# A fitted model's guesses for materials that may not exist (not calculations)

At the ML-r2SCAN+rVV10 level, Fm-3m rubidium hydride (100) on a F-43m boron phosphide (100) substrate shows an interface dipole (ID) of -2.41 eV.
According to ML-r2SCAN+rVV10, orthorhombic Ba3Mg (space group Cmcm, orthorhombic) has a solar absorptance α_s (opaque) of 41.1 %.
At the ML-r2SCAN level, orthorhombic Mg6Ge2Si (space group Immm, orthorhombic) (T = 300 K) shows a lattice contribution to the thermal diffusivity of 3.89 mm²/s.
According to ML-r2SCAN+SOC, monoclinic Cs3La2AcSe6 (space group C2/m, monoclinic) has a spin-splitting parameter α of the valence band of 0.0000 eV Å.
At the ML-r2SCAN level, monoclinic Ba5ZnCu6Sb16Ru12 (space group C2/m, monoclinic) shows a σ_abs/V for a small spherical nanoparticle in water at λ = 700–1350 nm of 5.61 μm²/μm³.
According to ML-r2SCAN, NaYbPbO4 (space group Pnma) has an estimated hydrostatic deformation potential of the lowest direct gap (dE/d ln V) of -1.94 eV.
According to ML-r2SCAN+U shifted to the HSE06 gap, triclinic MgCu4(P2O7)4 (space group P1, triclinic) has a photon energy at which the direct absorption coefficient reaches 10 μm⁻¹ of 1.50 eV.
At the ML-r2SCAN level, tetragonal Ce2NiAl4Si2 (space group I4/mmm, tetragonal) shows an energy by which FM order is favored over the best competing order of -6 meV per magnetic atom.
At the ML-r2SCAN+rVV10 level, orthorhombic CsAgGeSe3 (space group Cmcm, orthorhombic) shows a formation energy per atom including spin-orbit coupling of -0.64 eV/atom.
At the ML-r2SCAN level, trigonal ZnV (space group P-3, trigonal) shows an interband contribution to ε_2 at 0.5 eV of 55.
According to ML-r2SCAN, triclinic Bi8As8O23 (space group P1, triclinic) (T = 300 K) has a percentage contribution of tunneling to thermal conductivity of 38.6.
According to ML-r2SCAN, hexagonal LiBiAl (space group P63/mmc, hexagonal) has a DOS at the Fermi level of 0.157 per eV per atom.